Surrogate-model predictions

surrogate r²SCAN+rVV10 run on film of Sc₃InN(100) on Ti₂O(0001) finished: work of separation = 3.1 J/m²
surrogate r²SCAN+rVV10 run on film of NbPd₃(101) on FeBO₃(101̄1) (remark: this method failed a lab check: work of separation) finished: work of separation = 2.5 J/m²
surrogate r²SCAN+rVV10 run on film of V₂AlC(0001) on Mg₂GeO₄(111) (remark: this method failed a lab check: work of separation) finished: work of separation = 3.8 J/m²
surrogate r²SCAN+rVV10 run on film of NbIr₃(110) on Pt(111) finished: work of separation = 4.9 J/m²
surrogate r²SCAN+rVV10 run on film of TlErS₂(0001) on trigonal La₂O₃(0001) finished: work of separation = 0.3 J/m²
surrogate r²SCAN+rVV10 run on film of SrAl₄O₇(110) on ThCu₂P₂(0001) finished: work of separation = 1 J/m²
surrogate r²SCAN+rVV10 run on Fm-3m Ag(111) on Pm-3n Nb3Pt(110) finished: work of separation = 2.9 J/m²
surrogate r²SCAN+rVV10 run on I41md TaAs(103) on Pm-3m VRh3(110) finished: work of separation = 3.5 J/m²
surrogate r²SCAN+rVV10 run on film of NbGe₂(101̄0) on CuAlSe₂(110) (remark: this method failed a lab check: work of separation) finished: work of separation = 1.4 J/m²
surrogate r²SCAN+rVV10 run on film of TiAl₃(112) on ZrSi₂(001) finished: work of separation = 2.7 J/m²
surrogate r²SCAN+rVV10 run on film of WO₃(001) on La₂TiO₅(100) finished: work of separation = 1.5 J/m²
surrogate r²SCAN+rVV10 run on film of HgIn(101̄4) on PbF₂(111) (remark: this method failed a lab check: work of separation) finished: work of separation = 0.4 J/m²
surrogate r²SCAN+rVV10 run on film of TiC(100) on YB₂(101̄1) finished: work of separation = 2.8 J/m²
surrogate r²SCAN+rVV10 run on P21/c BaO2H2(001) on I4/mcm AgAuF4(112) finished: work of separation = 0.9 J/m²
surrogate r²SCAN+rVV10 run on Im-3m Na(110) on P4/mmm NbIr(100) finished: work of separation = 1.7 J/m²
surrogate r²SCAN+rVV10 run on film of LaNi₂(111) on ScSi(001) finished: work of separation = 2 J/m²